W(110) on a CoSi2(110) (fluorite structure) substrate was studied in ML-r²SCAN+rVV10 (remark: this method failed a lab check), where its W_sep equals 4.9 J/m^2.
Within ML-DFT (r2SCAN), the RuV3Ti2(10-10) surface (P6_3/mmc) is found to have a work function Φ of 4.0 eV.